Formula, Theory, Remark, Result
β-Al1.5In0.25Ga0.25O3/β-Al0.75In0.25GaO3 on β-Al0.25Ga1.75O3(−201), an ML model of a dielectric-dependent hybrid + SOC, this method failed a lab check, conduction band offset of β-Al0.75In0.25GaO3 with respect to β-Al1.5In0.25Ga0.25O3 -0.5 eV
Ca0.5Pb0.5TiO3/AgNbO3 (substrate: SrTiO3(001)), an ML model of a dielectric-dependent hybrid + SOC, this method failed a lab check, conduction band offset of AgNbO3 with respect to Ca0.5Pb0.5TiO3 -0.7 eV
La0.5Y0.5Al0.5Sc0.5O3/KTa0.25Nb0.75O3 on NdScO3(001), an ML model of a dielectric-dependent hybrid + SOC, this method failed a lab check, conduction band offset of KTa0.25Nb0.75O3 with respect to La0.5Y0.5Al0.5Sc0.5O3 -3.3 eV
β-Al1.25Ga0.75O3/β-Al0.75In0.5Ga0.75O3 (substrate: β-Ga2O3(−201)), an ML model of a dielectric-dependent hybrid + SOC, this method failed a lab check, conduction band offset of β-Al0.75In0.5Ga0.75O3 with respect to β-Al1.25Ga0.75O3 -0.8 eV
CaZrO3/NaSbO3 on SrHfO3(001), an ML model of a dielectric-dependent hybrid + SOC, this method failed a lab check, conduction band offset of NaSbO3 with respect to CaZrO3 -3.6 eV
β-Al0.5Ga1.5O3/β-Al0.25In0.25Ga1.5O3 on β-Al1.25Ga0.75O3(−201), an ML model of a dielectric-dependent hybrid + SOC, this method failed a lab check, conduction band offset of β-Al0.25In0.25Ga1.5O3 with respect to β-Al0.5Ga1.5O3 -0.3 eV
LaGaO3/PbTiO3 on KTa0.25Sb0.75O3(001), an ML model of a dielectric-dependent hybrid + SOC, this method failed a lab check, conduction band offset of PbTiO3 with respect to LaGaO3 -2.1 eV
PbHfO3/Ba0.5Sr0.5HfO3 (substrate: SrTiO3(001)), an ML model of a dielectric-dependent hybrid + SOC, this method failed a lab check, conduction band offset of Ba0.5Sr0.5HfO3 with respect to PbHfO3 1.6 eV